{"compound": "Ba20H34N4Se8Pd", "space_group": "No. 2", "method": "ML-r2SCAN+rVV10", "predicted band gap [eV]": 2.17}